At the ML-r²SCAN level, the (010) face of CuZr2Ge (P21/m, #11) shows a surface energy per unit area of 1.77 J/m².
According to an ML model of the study of a defect (r2SCAN+rVV10, against HSE06's band edges), the point defect Sb_Mo in MoS2 (P63/mmc, #194) (remark: further charges may be stable) has a formation energy of the defect with the Fermi level at mid-gap, under growth conditions that favour it of 3.04 eV.
At the ML-r2SCAN with HSE06 band edges level, the vanadium digermanide/4H-SiC(000-1) metal-semiconductor junction (remark: this method failed a lab check) shows an n-type barrier height of 1.85 eV.
At the ML-r²SCAN level, Zn3Ni/a-ZrO2 (remark: a learned potential made the glass; this method failed a lab check) shows an EWF of 3.86 eV.
At the ML-r2SCAN+rVV10 level, Al2Cd3In8Sn3N16 (Cm) shows a bulk modulus of 148 GPa.
According to ML-r²SCAN, Sb-doped Cu at 400 K has a Gibbs energy of GB segregation of -0.75 eV.
At the ML-r2SCAN+rVV10 level, the (110) face of NiYW (P4/nmm, #129) shows a work function φ of 3.76 eV.
According to ML-r²SCAN, BaMg/a-HfO2 (remark: a learned potential made the glass) has a work of separation W_sep without relaxation of 2.26 J/m².